Estimates for ideal, clean interfaces

rhombohedral KErS2(10-14) grown on triclinic Nb2Se9(001) by surrogate r²SCAN+rVV10 => W_sep 0.4 J/m²
hexagonal close-packed Os(0001) grown on rhombohedral MgPdF6(11-20) by surrogate r²SCAN+rVV10 (remark: this method failed a lab check: work of separation) => W_sep 2.79 J/m²
Mg(0001) in contact with fluorite-structured CaF2(110) by surrogate r²SCAN+rVV10 (remark: this method failed a lab check: a work of adhesion's change between two substrates) => W_sep 0.46 J/m²
Cu3Au-type VIr3(110) grown on monoclinic SrBiO3(10-1) by surrogate r²SCAN+rVV10 (remark: this method failed a lab check: work of separation) => W_sep 3.39 J/m²
C2/m TaSb2(20-1) on Cmcm NbB(111) by surrogate r²SCAN+rVV10 => W_sep 2.3 J/m²
P63/mmc Lu(0001) on P-3m1 SrMg2Sb2(0001) by surrogate r²SCAN+rVV10 (remark: this method failed a lab check: work of separation) => W_sep 1.51 J/m²
cubic ScPdSb(110) grown on hexagonal CrSi2(10-10) by surrogate r²SCAN+rVV10 => W_sep 3.03 J/m²
D0a Cu3Al(001) grown on hexagonal Nb3S4(11-20) by surrogate r²SCAN+rVV10 => W_sep 1.21 J/m²
body-centered cubic Mo(100) grown on orthorhombic Ag3Sn(100) by surrogate r²SCAN+rVV10 => W_sep 2.96 J/m²
cubic LaRu2(111) grown on cubic SiC2N4(111) by surrogate r²SCAN+rVV10 (remark: this method failed a lab check: work of separation) => W_sep 1.85 J/m²
Pm-3m LaPb3(110) on R-3m RbDyO2(10-14) by surrogate r²SCAN+rVV10 (remark: this method failed a lab check: work of separation) => W_sep 0.86 J/m²
AlB2-type ThNi2(10-11) grown on orthorhombic SrCO3(101) by surrogate r²SCAN+rVV10 (remark: this method failed a lab check: work of separation) => W_sep 0.96 J/m²
full-Heusler Co2MnSn(111) grown on orthorhombic Cu2GeTe3(101) by surrogate r²SCAN+rVV10 => W_sep 2.63 J/m²
hexagonal Co(0001) grown on cubic TaC(100) by surrogate r²SCAN+rVV10 => W_sep 3.12 J/m²
Cmcm YSi(111) on I-42d CuBS2(110) by surrogate r²SCAN+rVV10 (remark: this method failed a lab check: work of separation) => W_sep 1.43 J/m²
cubic LaPd3(100) grown on face-centered cubic Au(100) by surrogate r²SCAN+rVV10 => W_sep 3.35 J/m²